# A fitted model's guesses (not first-principles results)

[ML-DFT (r2SCAN)] Sr₂AsO₄Cl (space group No. 57): longitudinal sound speed = 4.97 km/s
[ML-DFT (r2SCAN)] Sr-Rh-Ir compound Sr₂Rh₃Ir (space group No. 166): longitudinal sound speed = 4.39 km/s